Throughout this document, values are a machine-learned model's estimates of what the named functional would produce, not calculations or measurements. Some random noise has been added.

Note that the surrogate r2SCAN relaxed work of separation for Na(110) bonded to Sn-ended 211 MAX-type Zr2SnC(0001) with 1.19 ML of Cl in between (remark: not checked against measurements) is 1.13 J/m2.
Turning to the Ru(0001)/rock salt-type MgO(001) stack with Zr at a dose of 1.0e15 cm^-2 between the layers (remark: this method failed a lab check: a work of adhesion's change between two substrates), the surrogate r2SCAN+rVV10 interfacial work of separation amounts to about 1.65 J/m2.
Note that the surrogate r2SCAN+rVV10 work of separation (relaxed, with the impurity staying on whichever surface gives the lower energy) for a film of Cu(001) on rutile-type SnO2(110) with Ti at 7.0 atoms per nm² at the interface (remark: this method failed a lab check: a work of adhesion's change between two substrates) is 1.4 J/m².
The value we adopt for the surrogate r2SCAN+rVV10 impurity-modified work of separation of the Mo(110)-on-orthorhombic perovskite-type LaScO3(001) interface carrying 0.54 ML of Cl (remark: this method failed a lab check: a work of adhesion's change between two substrates) is about 0.5 J/m².
For the interface between Cr(110) and YSi(111) (CrB structure) containing 8.5e14 C atoms per square centimetre (remark: not checked against measurements), the impurity-modified work of separation expected from surrogate r2SCAN is 2.7 J/m2.
As for an overlayer of Mo(110) on Sc2O3(110) (bixbyite structure) with a sheet density of 4.4e14 F atoms per cm² at the buried interface (remark: this method failed a lab check: a work of adhesion's change between two substrates), the relaxed separation energy per unit area with surrogate r2SCAN+rVV10 comes out at 1.75 J/m².
The table lists the surrogate r2SCAN+rVV10 relaxed separation work (lower of the values for leaving the impurity on the film or on the substrate) for Sn(100) bonded to C49-type TiSi2(001) with 12.7 atoms of H per square nanometre in between (remark: this method has passed no lab check, and failed one on pairs that react) as about 0.7 J/m2.
The table lists the surrogate r2SCAN relaxed separation work (lower of the values for leaving the impurity on the film or on the substrate) for TiAl(101) on Hf-ended SrHfO3(101) (orthorhombic perovskite structure) with F at 5.3 atoms per nm² trapped beneath the film (remark: not checked against measurements) as about 0.4 J/m2.
The interfacial work of separation that surrogate r2SCAN+rVV10 assigns to the Sn(100)/C54-type TiSi2(001) boundary decorated with Cl at a dose of 1.1e15 cm^-2 (remark: this method has passed no lab check, and failed one on pairs that react) is 0.5 J/m2.
If you need the interfacial work of separation for TaN-ended Ta2N(11-21) (ε-Fe2N structure) coated with Sc(0001), with H at 1 monolayer coverage at the boundary (remark: this method has passed no lab check, and failed one on pairs that react), surrogate r2SCAN+rVV10 gives 3.1 J/m2.
The surrogate r2SCAN prediction for the relaxed adhesion energy (work per area to split the interface, minimized over which surface keeps the impurity) of rock salt-type NbN(001) covered first with a sheet density of 9.3e14 H atoms per cm² and then with Pd(001) (remark: not checked against measurements) is 1.37 J/m².
For a layer of Cu(001) on a substrate of anti-anatase-type Mo2N(001) with N at a coverage of 1/2 ML sandwiched between them (remark: not checked against measurements), the relaxed work of separation (cost per unit area of detaching the film, with the impurity on the more favourable face) at the surrogate r2SCAN level of theory is 1.2 J/m2.
In the surrogate r2SCAN description of FeB-type TiB(101) covered first with Cl at 10.1 atoms per nm² and then with NiAl(110) (remark: not checked against measurements), the interfacial work of separation is 0.20 J/m2.
Note on the W(110)/RhSi(001) (FeSi structure) junction incorporating N at 3.4 atoms per nm² (remark: not checked against measurements): interfacial work of separation (both surfaces relaxed, impurity retained by the one that binds it more strongly) with surrogate r2SCAN is 2.7 J/m2.
With surrogate r2SCAN+rVV10, the work of separation after relaxation for MnP-type NiGe(210) coated with Fe(110), with Cr at a dose of 7.0e14 cm^-2 at the boundary (remark: this method has passed no lab check, and failed one on pairs that react) is 3.3 J/m2.
Note that the surrogate r2SCAN relaxed film-substrate work of separation for C40-type NbSi2(11-21) covered first with B at an areal density of 11.2 nm^-2 and then with Ag(001) (remark: not checked against measurements) is about 1.26 J/m2.
